Machine-learning estimates, not calculations

1. ordered Hf₀.₅Zr₀.₅O₂ [Pc], Oᵢ–Ag_Zr complex, an ordered alloy: estimated hybrid DFT (HSE06) pairing energy (neutral defects, energy released on pairing) 1.39 eV
2. tungstenite (WS₂) [P6₃/mmc], Feᵢ–C_S complex: ML-predicted hybrid DFT (HSE06) pairing energy ((C_S-Feᵢ)[0] formed from C_S[-1] + Feᵢ[+1], energy released on pairing) 1.98 eV
3. monoclinic HfO2 [P21/c], Fe on Hf's site next to In on Hf's site: ML-estimated hybrid DFT (HSE06) pairing energy ((Fe_Hf-In_Hf)[-1] formed from Fe_Hf[0] + In_Hf[-1], energy released on pairing) 0.17 eV
4. alpha-GaN, Re_Ga–Li_Ga complex: ML-predicted hybrid DFT (HSE06) pairing energy (Fermi energy at the conduction band edge, energy released on pairing) 0.44 eV
5. diamond cubic Si [Fd-3m], Ga on Si's site next to P on Si's site: ML-hybrid DFT (HSE06) pairing energy (Fermi energy at mid-gap, energy released on pairing) 0.78 eV
6. 4H-SiC [P6₃mc], Nᵢ–B_Si complex: ML-estimated hybrid DFT (HSE06) pairing energy (Fermi energy at mid-gap, energy released on pairing) 1.66 eV
7. α-Ge, Se_Ge–In_Ge complex: ML-hybrid DFT (HSE06) pairing energy ((In_Ge-Se_Ge)[+1] formed from In_Ge[-1] + Se_Ge[+2], energy released on pairing) 1.11 eV
8. sapphire (Al₂O₃), Feᵢ–Va_Al complex: ML-hybrid DFT (HSE06) pairing energy ((Va_Al-Feᵢ)[+1] formed from Va_Al[-1] + Feᵢ[+2], energy released on pairing) 4.61 eV
9. cubic InP [F4̄3m], interstitial vanadium paired with a Na atom occupying an In lattice site: ML-hybrid DFT (HSE06) pairing energy ((Na_In-vanadiumᵢ)[0] formed from Na_In[-2] + vanadiumᵢ[+2], energy released on pairing) 1.77 eV
10. zinc-blende GaAs [F4̄3m], Nᵢ–F_As complex: ML-predicted hybrid DFT (HSE06) pairing energy ((F_As-Nᵢ)[+1] formed from F_As[+2] + Nᵢ[-1], energy released on pairing) 2.27 eV
11. bixbyite In₂O₃ [Ia3̄], W_In–Na_In complex: ML-hybrid DFT (HSE06) pairing energy ((Na_In-W_In)[+2] formed from Na_In[-1] + W_In[+3], energy released on pairing) 1.71 eV
12. low quartz (SiO₂), Oᵢ–N_O complex: surrogate hybrid DFT (HSE06) pairing energy (Fermi energy at the conduction band edge, energy released on pairing) -1.53 eV
13. wurtzite AlN [P6₃mc], Nᵢ–Nb_Al complex: estimated hybrid DFT (HSE06) pairing energy (Fermi energy at mid-gap, energy released on pairing) 2.61 eV
14. c-BN, Li_B–Li_B complex: estimated hybrid DFT (HSE06) pairing energy ((Li_B-Li_B)[+1] formed from Li_B[0] + Li_B[+1], energy released on pairing) 2 eV
15. C [Fd3̄m], Fᵢ–Cuᵢ complex: ML-hybrid DFT (HSE06) pairing energy (Fermi energy at the conduction band edge, energy released on pairing) -0.09 eV
16. InGaZnO₄ [P2/m], Sn_Zn–Al_In complex, an ordered alloy: estimated hybrid DFT (HSE06) pairing energy (Fermi energy at the valence band edge, energy released on pairing) 0.01 eV
17. 2H-MoS₂ [P6₃/mmc], Niᵢ–Cl_S complex: ML-estimated hybrid DFT (HSE06) pairing energy (Fermi energy at the conduction band edge, energy released on pairing) 0.1 eV
18. β-Ga₂O₃, Si_Ga–La_Ga complex: surrogate hybrid DFT (HSE06) pairing energy (Fermi energy at the conduction band edge, energy released on pairing) 0.16 eV
19. CaF₂ [Fm3̄m], Si_F–Nb_Ca complex: estimated hybrid DFT (HSE06) pairing energy (neutral defects, energy released on pairing) 4.78 eV
20. cuprite Cu₂O, Va_O–C_O complex: ML-predicted hybrid DFT (HSE06) pairing energy ((C_O-Va_O)[-1] formed from C_O[-1] + Va_O[0], energy released on pairing) 0.2 eV
21. tetragonal GeO₂, Ca_Ge–Br_O complex: ML-hybrid DFT (HSE06) pairing energy ((Br_O-Ca_Ge)[0] formed from Br_O[+1] + Ca_Ge[-1], energy released on pairing) 1.23 eV
22. zinc-blende Si₀.₅Ge₀.₅ [F4̄3m], Bi_Si–B_Ge complex, an ordered alloy: ML-predicted hybrid DFT (HSE06) pairing energy ((B_Ge-Bi_Si)[0] formed from B_Ge[-1] + Bi_Si[+1], energy released on pairing) 0.59 eV
23. hexagonal La₂O₃ [P3̄m1], Si_La–Cl_O complex: ML-estimated hybrid DFT (HSE06) pairing energy ((Cl_O-Si_La)[+2] formed from Cl_O[+1] + Si_La[+1], energy released on pairing) 0.79 eV
24. Si₂N₂O [Cmc2₁], S_O–O_N complex: estimated hybrid DFT (HSE06) pairing energy (neutral defects, energy released on pairing) 0.36 eV
25. wurtzite ZnO, Cl_O–C_O complex: ML-predicted hybrid DFT (HSE06) pairing energy ((C_O-Cl_O)[+1] formed from C_O[0] + Cl_O[+1], energy released on pairing) 0.23 eV
26. ceria (CeO₂) [Fm3̄m], Beᵢ–Hf_Ce complex: surrogate hybrid DFT (HSE06) pairing energy ((Hf_Ce-Beᵢ)[+2] formed from Hf_Ce[0] + Beᵢ[+2], energy released on pairing) 0.54 eV
27. baddeleyite (ZrO₂), La_Zr–In_Zr complex: ML-hybrid DFT (HSE06) pairing energy (Fermi energy at the conduction band edge, energy released on pairing) -0.03 eV